Surrogate-model predictions

ML-r2SCAN+rVV10 predicts that P63/mmc Os(10-10) on Pm-3m LaZn(111) has a work of separation W_sep of 3.79 J/m2.

ML-r2SCAN+rVV10 gives a SrNbO₃ (010) (Pnma)/Bi₂MoO₆ (100) (Pca2₁) stack (remark: this method failed a lab check: work of separation) a work of separation W_sep of 1.73 J/m2.